Estimated by a model fitted to DFT

Compound, Functional, Remark, Work of separation per unit area [J/m2]
film of orthorhombic Cu3Al (100) on hexagonal AlN (10-10), ML-r²SCAN+rVV10, this method failed a lab check: work of separation, 2.3
Fm-3m Au(100) on P42/mnm SnO2(101), ML-r²SCAN+rVV10, this method failed a lab check: work of separation, 1.2